Properties predicted by machine learning for real and hypothetical materials (not first-principles results).

Compound; Symmetry; Case; Functional; Remark; Result
La0.5Y0.5InO3/LaGa0.75Sc0.25O3 on KTaO3(001); -; -; an ML model of a dielectric-dependent hybrid with spin–orbit coupling; this method failed a lab check; electron barrier from the first layer into the second 1.35 eV
PaTa9O25; I-4; oxygen vacancy defect (Vac_O), in the growth regime where the defect forms most readily; ML-r²SCAN with HSE06 band edges; further charges may be stable; formation energy with Fermi level in mid gap -1.12 eV
Ta8B5Mo2C5(110) surface; C2/m; -; ML-r²SCAN+rVV10; -; surface energy 3.03 J/m2
TiIn31N32; Fd-3m; -; ML-r²SCAN; -; estimated band gap 0.00 eV